Values estimated by a neural network for real and hypothetical materials:

The (10-10) surface of Ti3Mn3SiAs2 (space group P-62m) was studied in ML-r²SCAN, where its E_surf equals 1.70 J m⁻².
Within ML-r²SCAN, glassy Si₀.₇₂B₀.₂₃P₀.₀₅O₁.₉₁ (remark: a learned potential made the glass) is found to have a dielectric constant κ (static) of 3.71.
Within ML-r²SCAN+rVV10 with HSE06 band edges, the In(101)–WSe₂ monolayer interface (remark: this method failed a lab check) is found to have an electron injection barrier of 0.52 eV.
The Ga–As exchange defect in GaAs (gallium arsenide) (space group P6₃mc) (charge: 0) was studied in ML-r²SCAN, where its formation energy of a close antisite pair equals 2.20 eV.
Within ML-HSE06 + SOC, the MgₓZn₁₋ₓO (x = 0.0625)–AlN heterointerface on Al₀.₅₆₂₅Ga₀.₄₃₇₅N(101̄0) (remark: this method failed a lab check) is found to have a hole barrier from Mg₀.₀₆₂₅Zn₀.₉₃₇₅O into AlN of 0.86 eV.
Within ML-r²SCAN, quasi-harmonic to first order, Ra₃InGaTe₃S₃ (space group Cc) is found to have an average linear CTE at 300 K (r2SCAN) of 15.8 ppm/°C.
glassy W₀.₃₈Pb₀.₃₂Ba₀.₃O₁.₇₆ was studied in ML-r²SCAN (remark: a learned potential made the glass), where its dielectric constant κ (static) equals 14.5.
Within ML-r²SCAN, the (101) facet of W₃Re₂ intermetallic (space group Cmmm) is found to have a work function Φ of 4.76 eV.
LiNbB₄ (lithium niobium boride) (space group Immm) was studied in ML-LDA, where its modulus of elasticity in shear equals 204 GPa.
V₁₀InNi₈Rh intermetallic (space group Pmn2₁) was studied in ML-r²SCAN, where its compression modulus equals 194 GPa.
ScBi(VO₄)₂ (space group I4̄m2) was studied in ML-r²SCAN, where its electronic dielectric constant equals 5.15.
An isolated W solute atom in bcc Ta was studied in ML-r²SCAN, where its E_sol relative to the pure solute element equals -0.17 eV.